Estimated by a model fitted to DFT

Formula & Method & Remark & Interfacial work of separation [J/m2] \\
\hline
tetragonal Ir$_3$Si(001)/cubic La(111) junction & ML-r2SCAN+rVV10 & - & 4.43 \\
fcc Co(110)/cubic Ir$_3$Ge$_7$(110) junction & ML-r2SCAN+rVV10 & - & 3.34 \\
hexagonal MnAs(10$\bar{1}$0)/rhombohedral PdCoO$_2$(0001) junction & ML-r2SCAN+rVV10 & - & 3.21 \\
hexagonal Re(0001)/tetragonal ZnCN$_2$(110) junction & ML-r2SCAN+rVV10 & this method failed a lab check: work of separation & 1.25 \\
hexagonal Si$_3$N$_4$(0001)/cubic BaF$_2$(111) junction & ML-r2SCAN+rVV10 & - & 2.14 \\
MgWO$_4$($\bar{1}$11)–Pt(001) interface & ML-r2SCAN+rVV10 & this method failed a lab check: a work of adhesion's change between two substrates & 0.92 \\
C15 YRh$_2$(110)/wolframite InNbO$_4$(010) junction & ML-r2SCAN+rVV10 & this method failed a lab check: work of separation & 2.21 \\
bcc Na(111)/tetragonal RbAgO(101) junction & ML-r2SCAN+rVV10 & this method failed a lab check: work of separation & 0.72 \\